Estimates for ideal, clean interfaces

At the ML-predicted r²SCAN+rVV10 level, Fd-3m Si(111) with a Fm-3m K2PdCl6(110) overlayer shows a work of separation of 1.9 J m-2.